Estimates from a network trained on simulations for real and hypothetical materials (not first-principles results).

With ML-HSE06 + SOC, we obtain for the AlAs1−xSbx (x = 0.8125)/InxAl1−xP (x = 0.75) interface on GaP0.25Sb0.75(001) (remark: this method failed a lab check) a ΔE_v (AlAs0.1875Sb0.8125 relative to In0.75Al0.25P) of 0.69 eV.

Calculations on the Mg0.1875Cd0.125Zn0.6875O/zinc oxide interface on GaN(0001) with ML-HSE06 + SOC (remark: this method failed a lab check) yield a ΔE_v (Mg0.1875Cd0.125Zn0.6875O relative to ZnO) of -0.12 eV.